Surrogate-model predictions

At the ML-predicted HSE06 level, an interstitial Cl atom neighboring an interstitial vanadium atom in MgO shows a complex binding energy (energy released on pairing) for Fermi energy at the conduction band edge of 0.67 eV. At the ML-HSE06 level, a Sr atom occupying a Ge lattice site neighboring an interstitial Ni atom in tetragonal GeO2 (remark: shallow levels aren't counted) shows a (-1/0) level relative to the valence band maximum of 2.88 eV. According to ML-estimated HSE06, Sr on W's site next to interstitial K in 2H-WSe2 [P63/mmc] has a complex binding energy (energy released on pairing) for (Sr_W-K_i)^{-2} formed from Sr_W^{-3} + K_i^{+1} of 1.19 eV. According to estimated HSE06, an Al atom occupying a Ga lattice site neighboring an interstitial Cr atom in GaN has a complex binding energy (energy released on pairing) for (Al_Ga-Cr_i)^{+3} formed from Al_Ga^{0} + Cr_i^{+3} of -0.01 eV. According to ML-estimated HSE06, a Lu atom occupying a Hf lattice site neighboring a Sc atom occupying a Hf lattice site in HfO2 [Pca21] has a complex binding energy (energy released on pairing) for (Lu_Hf-Sc_Hf)^{-2} formed from Lu_Hf^{-1} + Sc_Hf^{-1} of -0.15 eV. According to ML-predicted HSE06, B on Si's site next to O on N's site in Si2N2O [Cmc21] has a complex binding energy (energy released on pairing) for (B_Si-O_N)^{0} formed from B_Si^{-1} + O_N^{+1} of 2.36 eV. According to ML-estimated HSE06, a Sn atom occupying a La lattice site neighboring a Zr atom occupying a La lattice site in hexagonal La2O3 has a complex binding energy (energy released on pairing) for (Sn_La-Zr_La)^{-2} formed from Sn_La^{-1} + Zr_La^{-1} of 0.49 eV. According to surrogate HSE06, B at a substitutional site neighboring an interstitial Cr atom in diamond (C) has a complex binding energy (energy released on pairing) for (B_C-Cr_i)^{-1} formed from B_C^{-1} + Cr_i^{0} of 0.57 eV. At the estimated HSE06 level, Mo on Ga's site next to Zr on Ga's site in beta-Ga2O3 [C2/m] (remark: shallow levels aren't counted) shows a (+1/+2) level's depth below the conduction band minimum of 1.42 eV. According to ML-estimated HSE06, O on P's site next to interstitial Li in zinc-blende InP [F-43m] has a complex binding energy (energy released on pairing) for (O_P-Li_i)^{+1} formed from O_P^{0} + Li_i^{+1} of 0.2 eV. At the ML-HSE06 level, a Br atom occupying an O lattice site neighboring a missing Si atom in zircon (ZrSiO4) shows a complex binding energy (energy released on pairing) for neutral defects of 7.31 eV. According to ML-predicted HSE06, an As atom occupying a Zr lattice site neighboring a Re atom occupying a Zr lattice site in baddeleyite (ZrO2) has a complex binding energy (energy released on pairing) for neutral defects of 1.25 eV. According to ML-HSE06, Li on Hf's site next to Zn on Zr's site in HfZrO4 [Pc] (an ordered alloy) has a complex binding energy (energy released on pairing) for (Li_Hf-Zn_Zr)^{+1} formed from Li_Hf^{+1} + Zn_Zr^{0} of 1.41 eV. At the ML-estimated HSE06 level, Nb on Si's site next to S on O's site in alpha-quartz SiO2 [P3221] shows a complex binding energy (energy released on pairing) for neutral defects of 0.65 eV. According to surrogate HSE06, a B atom occupying an Al lattice site neighboring an interstitial Cr atom in AlN has a complex binding energy (energy released on pairing) for (B_Al-Cr_i)^{+1} formed from B_Al^{0} + Cr_i^{+1} of 0.99 eV. According to surrogate HSE06, a Si atom occupying an O lattice site neighboring a Ta atom occupying a Sc lattice site in bixbyite Sc2O3 has a complex binding energy (energy released on pairing) for (Si_O-Ta_Sc)^{-1} formed from Si_O^{-2} + Ta_Sc^{+1} of 1.83 eV. According to estimated HSE06, a Se atom occupying an O lattice site neighboring a missing O atom in bixbyite In2O3 [Ia-3] (remark: shallow levels aren't counted) has a (+2/+4) level relative to the valence band maximum of 0.72 eV. At the ML-estimated HSE06 level, Y on B's site next to interstitial F in BN [F-43m] shows a complex binding energy (energy released on pairing) for neutral defects of 1.46 eV. At the surrogate r2SCAN level, Ca migration by the interstitial mechanism in GaP [F-43m] (zinc-blende, charge +2) shows a migration barrier of 1.5 eV. At the ML-estimated r2SCAN level, diffusion of interstitial B in orthorhombic YF3 (singly negative) shows a migration barrier of 1.03 eV. At the estimated HSE06 level, Ag at a substitutional site neighboring an interstitial Li atom in Ge shows a complex binding energy (energy released on pairing) for (Ag_Ge-Li_i)^{0} formed from Ag_Ge^{-1} + Li_i^{+1} of 0.6 eV. At the ML-estimated HSE06 level, a Nb atom occupying a Ce lattice site neighboring an interstitial F atom in fluorite CeO2 (remark: shallow levels aren't counted) shows a (0/+1) level relative to the valence band maximum of 0.85 eV. According to estimated HSE06, the Sc–vacancy pair in Si has a complex binding energy (energy released on pairing) for Fermi energy at mid-gap of 2.26 eV. At the surrogate HSE06 level, a Na atom occupying a Ga lattice site neighboring a missing Ga atom in InGaZnO4 [P2/m] (an ordered alloy) shows a complex binding energy (energy released on pairing) for (Na_Ga-v_Ga)^{-5} formed from Na_Ga^{-2} + v_Ga^{-3} of -1.85 eV.